Estimated by a model fitted to DFT

Q: What does estimated r2SCAN+rVV10 give for ZrRu (110) covered by Hf₂Ge (112)?
A: The work of separation is 3.5 J/m².

Task: estimate the estimated r2SCAN+rVV10 result for P21/m Ta2Se3(10-1) on Pm-3n V3Ge(110).
Answer: work of separation 2.4 J/m²

Q: What does estimated r2SCAN+rVV10 give for P-3m1 SrMg2N2(0001) on R-3m RbTmS2(0001)?
A: The work of separation is 0.2 J/m².

Task: estimate the estimated r2SCAN+rVV10 result for SrSe (100) covered by BaAl₂O₄ (0001).
Answer: work of separation 1.3 J/m²

Q: What does estimated r2SCAN+rVV10 give for BaHCl (001) covered by NdBO₃ (101)?
A: The work of separation is 0.5 J/m².

Q: What does estimated r2SCAN+rVV10 give for Ti (0001) covered by Mo₂N (100)?
A: The work of separation is 5 J/m².

Task: estimate the estimated r2SCAN+rVV10 result for BeTe (110) covered by α-W (110) (remark: this method failed a lab check: work of separation).
Answer: work of separation 2.2 J/m²

Task: estimate the estimated r2SCAN+rVV10 result for TaP (001) covered by Hf (0001).
Answer: work of separation 4.8 J/m²

Task: estimate the estimated r2SCAN+rVV10 result for tetragonal GeO₂ (110) covered by Pd (110) (remark: this method failed a lab check: work of separation).
Answer: work of separation 1.4 J/m²

Q: What does estimated r2SCAN+rVV10 give for NbIr₃ (100) covered by V (110)?
A: The work of separation is 6.3 J/m².

Q: What does estimated r2SCAN+rVV10 give for tetragonal BaTiO₃ (110) covered by SrSn₂As₂ (0001) (remark: this method failed a lab check: work of separation)?
A: The work of separation is 0.4 J/m².

Task: estimate the estimated r2SCAN+rVV10 result for Pm-3m MgAg(100) on I4/mmm In(001).
Answer: work of separation 1.8 J/m²

Task: estimate the estimated r2SCAN+rVV10 result for ScF₃ (100) covered by Ba₂Nb₅O₉ (001) (remark: this method failed a lab check: work of separation).
Answer: work of separation 0.9 J/m²

Task: estimate the estimated r2SCAN+rVV10 result for VIr₃ (111) covered by MoSi₂ (101).
Answer: work of separation 4.6 J/m²

Q: What does estimated r2SCAN+rVV10 give for GdGaO₃ (100) covered by Cu₆Sn₅ (001) (remark: this method failed a lab check: work of separation)?
A: The work of separation is 1 J/m².

Task: estimate the estimated r2SCAN+rVV10 result for R-3m Pt3Te4(0001) on Cmcm ScSi(111).
Answer: work of separation 1 J/m²

Q: What does estimated r2SCAN+rVV10 give for LaMg₃ (111) covered by LuMg (110)?
A: The work of separation is 1.8 J/m².

Task: estimate the estimated r2SCAN+rVV10 result for ZrC (100) covered by Pt₂Te₃ (0001).
Answer: work of separation 0.8 J/m²

Q: What does estimated r2SCAN+rVV10 give for R-3c Al6Ge5(10-11) on P-4m2 InGaSb2(100) [zincblende (110)]?
A: The work of separation is 1.1 J/m².

Task: estimate the estimated r2SCAN+rVV10 result for WSe₂ (0001) covered by MnPd (001) (remark: this method failed a lab check: work of separation).
Answer: work of separation 1 J/m²

Q: What does estimated r2SCAN+rVV10 give for BiInO₃ (100) covered by Ni (100) (remark: this method failed a lab check: work of separation)?
A: The work of separation is 2 J/m².

Task: estimate the estimated r2SCAN+rVV10 result for Ta (110) deposited on N-terminated MoN (112̄0) (remark: this method has passed no lab check, and failed one on pairs that react).
Answer: work of separation 4.3 J/m²

Q: What does estimated r2SCAN+rVV10 give for CdF₂ (111) covered by SrTl (111) (remark: this method failed a lab check: work of separation)?
A: The work of separation is 1.3 J/m².

Task: estimate the estimated r2SCAN+rVV10 result for PtF₄ (010) covered by tetragonal MoO₂ (100) (remark: this method failed a lab check: work of separation).
Answer: work of separation 0.8 J/m²